Estimates, from a fitted model

For each compound: ML-estimated modulus of rigidity [GPa]; ML-estimated polycrystalline bulk modulus [GPa]; ML-estimated Young modulus [gigapascals]; ML-estimated formation enthalpy [eV/atom]
FeCoO3, 91 223 250 -1.52
KCaSb, 14.1 24.8 35 -0.92
AlCu2Si, 54 120 140 -0.10
Ga0.05Al0.95, 30.4 77 80 -0.05
FeHo2O4, 57 146 150 -3.21
Y3InRu, 32.9 69 90 -0.50
ScNaCo2Bi2, 25.6 56 67 -0.31
InMoP, 71 137 180 -0.34